BeCdSi₂P₄ (I4̄, #82), Ba incorporated on the Be sublattice
functional: ML-r2SCAN with HSE06 band edges
remark: further charges may be stable
transition level above valence band (0/-1): 2.13 eV

mercury molybdenum selenide HgMoSe₂ (P6̄m2, #187), at a temperature of 300 K
functional: ML-r2SCAN+rVV10
isotopically pure lattice thermal conductivity: 5.8 W/(m K)

C₁₂H₉CdN₃O₄ (P1̄, #2)
functional: ML-HSE06
estimated band gap: 4.09 eV

film of tetragonal RuO₂(100) on orthorhombic SrHfO₃(001)
functional: ML-r2SCAN+rVV10
remark: this method failed a lab check
work of separation: 2.33 J/m²

MoRh/amorphous Al₂O₃ stack
functional: ML-r2SCAN
remark: a learned potential made the glass
unrelaxed work of separation: 1.91 J/m²

tetragonal YSi₂(001)/monoclinic VS₄(111̄) Schottky contact
functional: ML-r2SCAN+rVV10 with HSE06 band edges
remark: this method failed a lab check
electron barrier: 0.93 eV

amorphous Sb40Hf8Se37Te15
functional: ML-r2SCAN with HSE06's shift
remark: a learned potential made the glass; this method failed a lab check
estimated Tauc gap: 0.96 eV

melt-quenched amorphous 36.1Al₂O₃·55.8SiO₂·8.2TiO₂
functional: ML-r2SCAN+rVV10
remark: a learned potential made the glass
Young's modulus: 101 GPa

In0.9375Al0.0625As0.875Sb0.125/In0.25Al0.75As on GaSb(001)
functional: ML-HSE06+SOC
remark: this method failed a lab check
electron barrier from the first layer into the second: 0.84 eV

VH₂ contact to GaAs(110)
functional: ML-r2SCAN with HSE06 band edges
remark: this method failed a lab check
electron barrier: 0.42 eV

LiRhGeS4 (Imma), (001) surface
functional: ML-r2SCAN
surface energy: 0.62 J/m²

calcium iron gold arsenide CaFeAuAs₂ (I4̄m2, #119)
functional: ML-r2SCAN
bulk modulus: 70 GPa

BiAlTeS₂ (P2₁/m, #11), Br incorporated on the S sublattice, growth conditions giving the lowest defect formation energy
functional: ML-r2SCAN+rVV10 with HSE06 band edges
remark: further charges may be stable
formation energy with Fermi level in mid gap: 0.07 eV

melt-quenched amorphous Si₀.₇Na₀.₁₇La₀.₁₃O₁.₂₈₅N₀.₂₆₃
functional: ML-r2SCAN+rVV10
remark: a learned potential made the glass
formation energy: -2.68 eV/atom

strontium nickel iridium oxide Sr₂NiIrO₆ (Fm3̄m, #225)
functional: ML-r2SCAN+U+rVV10
formation energy: -2.02 eV per atom

Al3IrO6 (R-3)
functional: ML-r2SCAN
remark: without LO-TO splitting
highest zone-center phonon: 792 cm⁻¹

amorphous Ta75Ti19Hf6 oxide
functional: ML-r2SCAN
remark: a learned potential made the glass
static dielectric constant: 20.4

Fm-3m Al(111) on I41/amd CaCrO4(110)
functional: ML-r2SCAN+rVV10
remark: this method failed a lab check
work of separation: 1.59 J/m²

BaPd₄Pt intermetallic (Cmmm, #65), (110)-oriented surface
functional: ML-r2SCAN
surface energy: 1.32 J/m²

Ba₃SrSi₅B₄ (Aea2, #41)
functional: ML-HSE06
electronic permittivity: 10.0

Pr4N3 (R-3m), (0001) surface
functional: ML-r2SCAN
work function: 3.80 eV

thallium nickel fluoride Tl₃Ni₂F₇ (Cmmm, #65)
functional: ML-r2SCAN+U+rVV10
hole mass: 1.74 m_e

scandium silver boride ScAgB₃ (Cmcm, #63)
functional: ML-r2SCAN, quasi-harmonic to first order
mean linear thermal expansion at 300 K by r2SCAN: 9.3 10⁻⁶/K

sodium magnesium arsenide NaMgAs (Pnma, #62)
functional: ML-r2SCAN
shear modulus: 29.2 GPa